# A fitted model's guesses for real and hypothetical materials (not first-principles results)

Task: estimate the ML-HSE06 with spin–orbit coupling result for In0.6875Ga0.3125As0.8125P0.1875/In0.4375Ga0.5625As0.5P0.5 on In0.5Al0.5As(001) (remark: this method failed a lab check).
Answer: electron barrier from the first layer into the second 0.29 eV

Task: estimate the ML-HSE06 with spin–orbit coupling result for the In0.1875Al0.75Ga0.0625As–SiGe (37.5% Ge) heterointerface, pseudomorphic on GaAs(001) (remark: this method failed a lab check).
Answer: electron barrier from the first layer into the second -0.45 eV

Task: estimate the ML-HSE06 with spin–orbit coupling result for the GaAs–Al0.6875Ga0.3125As0.4375P0.5625 heterointerface, pseudomorphic on GaAs(001) (remark: this method failed a lab check).
Answer: electron barrier from the first layer into the second -0.01 eV

Task: estimate the ML-HSE06 with spin–orbit coupling result for the AlGaAs (87.5% Al)–Si0.25Ge0.65625Sn0.09375 heterointerface, pseudomorphic on GaAs(001) (remark: this method failed a lab check).
Answer: electron barrier from the first layer into the second -0.03 eV

Task: estimate the ML-HSE06 with spin–orbit coupling result for the InP–Cd0.375Mg0.625S0.3125Se0.6875 heterointerface, pseudomorphic on InP(110) (remark: this method failed a lab check).
Answer: electron barrier from the first layer into the second 0.31 eV

Q: What does ML-HSE06 with spin–orbit coupling give for the InPSb (62.5% Sb)–AlAsP (68.75% P) heterointerface, pseudomorphic on GaAs(001) (remark: this method failed a lab check)?
A: The electron barrier from the first layer into the second is 0.20 eV.

Q: What does ML-HSE06 with spin–orbit coupling give for Si0.375Ge0.625/Ge0.96875Sn0.03125 on GaAs(001) (remark: this method failed a lab check)?
A: The electron barrier from the first layer into the second is 0.12 eV.

Q: What does ML-HSE06 with spin–orbit coupling give for the AlGaP (56.25% Al)–GaAs heterointerface, pseudomorphic on Al0.375Ga0.625P(001) (remark: this method failed a lab check)?
A: The electron barrier from the first layer into the second is 0.26 eV.

Task: estimate the ML-HSE06 with spin–orbit coupling result for the InAlAs (75% In)–AlGaSb (68.75% Al) heterointerface, pseudomorphic on InAs(001) (remark: this method failed a lab check).
Answer: electron barrier from the first layer into the second 1.06 eV

Q: What does ML-HSE06 with spin–orbit coupling give for the Cu–SiGe (53.125% Ge) heterointerface, pseudomorphic on Si(001) (remark: this method failed a lab check)?
A: The electron barrier from the first layer into the second is -0.16 eV.

Q: What does ML-HSE06 with spin–orbit coupling give for AlAs0.75P0.25/GaP on GaAs(001) (remark: this method failed a lab check)?
A: The electron barrier from the first layer into the second is 0.04 eV.

Task: estimate the ML-HSE06 with spin–orbit coupling result for the InGaAs (81.25% In)–AlSb heterointerface, pseudomorphic on GaSb(110) (remark: this method failed a lab check).
Answer: electron barrier from the first layer into the second 1.47 eV

Task: estimate the ML-HSE06 with spin–orbit coupling result for the In0.3125Ga0.6875As0.875Sb0.125–MgTe heterointerface, pseudomorphic on GaAs(001) (remark: this method failed a lab check).
Answer: electron barrier from the first layer into the second 0.69 eV

Q: What does ML-HSE06 with spin–orbit coupling give for In0.25Ga0.75As/Al0.1875Ga0.8125As on AlAs0.4375P0.5625(001) (remark: this method failed a lab check)?
A: The electron barrier from the first layer into the second is 0.38 eV.

Task: estimate the ML-HSE06 with spin–orbit coupling result for the Hg0.0625Zn0.375Cd0.5625S0.1875Se0.8125–In0.625Al0.375As0.4375P0.5625 heterointerface, pseudomorphic on InP(001) (remark: this method failed a lab check).
Answer: electron barrier from the first layer into the second 0.52 eV

Task: estimate the ML-HSE06 with spin–orbit coupling result for the AlAsSb (68.75% Sb)–InP heterointerface, pseudomorphic on GaSb(001) (remark: this method failed a lab check).
Answer: electron barrier from the first layer into the second -0.74 eV

Task: estimate the ML-HSE06 with spin–orbit coupling result for the ZnCdSe (6.25% Zn)–MgSe heterointerface, pseudomorphic on GaAs(001) (remark: this method failed a lab check).
Answer: electron barrier from the first layer into the second 1.22 eV

Q: What does ML-HSE06 with spin–orbit coupling give for the AlGaAs (43.75% Al)–AlAsP (43.75% P) heterointerface, pseudomorphic on In0.5625Al0.4375P(001) (remark: this method failed a lab check)?
A: The electron barrier from the first layer into the second is -0.44 eV.

Q: What does ML-HSE06 with spin–orbit coupling give for the AlGaAs (68.75% Al)–GaSb heterointerface, pseudomorphic on GaAs(001) (remark: this method failed a lab check)?
A: The electron barrier from the first layer into the second is -0.06 eV.

Q: What does ML-HSE06 with spin–orbit coupling give for the InGaAs (12.5% In)–GaAsP (43.75% P) heterointerface, pseudomorphic on GaAs(110) (remark: this method failed a lab check)?
A: The electron barrier from the first layer into the second is 0.27 eV.

Task: estimate the ML-HSE06 with spin–orbit coupling result for the CdSe–InAlSb (12.5% In) heterointerface, pseudomorphic on InP(001) (remark: this method failed a lab check).
Answer: electron barrier from the first layer into the second 1.02 eV

Task: estimate the ML-HSE06 with spin–orbit coupling result for the In0.1875Al0.125Ga0.6875N–AlGaN (37.5% Al) heterointerface, pseudomorphic on GaN(0001) (remark: this method failed a lab check).
Answer: electron barrier from the first layer into the second 0.81 eV

Task: estimate the ML-HSE06 with spin–orbit coupling result for the SiGe (34.375% Ge)–SiGe (12.5% Ge) heterointerface, pseudomorphic on In0.325Ga0.675As(110) (remark: this method failed a lab check).
Answer: electron barrier from the first layer into the second -0.07 eV

Q: What does ML-HSE06 with spin–orbit coupling give for In0.6875Ga0.3125As/In0.4375Al0.5625As0.5P0.5 on InP(001) (remark: this method failed a lab check)?
A: The electron barrier from the first layer into the second is 0.84 eV.